A fitted model's guesses:

## trirutile Fe$_2$LiF$_6$ in P4$_2$nm
ML-HSE06 results
ε$_{inf}$: 2.54

## C8H15As9O2Ru in P21
ML-r2SCAN+rVV10 results
average electron effective mass: 2.37 mₑ

## amorphous La$_2$O$_3$–HfO$_2$–SiO$_2$ (22.7 mol% La$_2$O$_3$, 42.9 mol% HfO$_2$, 34.4 mol% SiO$_2$)
ML-r2SCAN+rVV10 results
remark: a learned potential made the glass
per-atom formation energy: -3.56 eV per atom

## a-ZrO$_2$ covered by SnNi
ML-r2SCAN results
remark: a learned potential made the glass
work of separation W$_{sep}$ without relaxation: 0.37 J m-2

## CuZn2IrO6 in P21/c
ML-r2SCANh results
static dielectric constant: 27.5

## W(110) coating on La$_2$O$_3$(0001) (A-type sesquioxide structure)
ML-r2SCAN+rVV10 results
remark: this method failed a lab check
work of interfacial separation per unit area: 1.62 J m-2

## Si(111) covered by Nb$_3$Rh, with segregated Cl
ML-r2SCAN with HSE06 band edges results
remark: this method failed a lab check
barrier height Φ$_{Bn}$: 0.43 eV

## Sr3WN4 in Pmn21, (100) surface, from the bulk band edges
ML-r2SCAN results
ionization potential: 2.61 eV

## rhombohedral Al$_2$Mo$_3$V$_3$ in R32
ML-r2SCAN results
modulus of elasticity in shear: 92 GPa

## 4H-SiC(000-1) covered by ScNi
ML-r2SCAN with HSE06 band edges results
remark: this method failed a lab check
barrier height Φ$_{Bn}$: 1.35 eV

## ScHf2N2 in Cmmm
ML-r2SCAN results
ρ(300 K): 26.6 micro-ohm cm

## tetragonal Ta$_{12}$LiO$_{12}$ in P4/mmm
ML-r2SCAN results
modulus of elasticity in shear: 170 GPa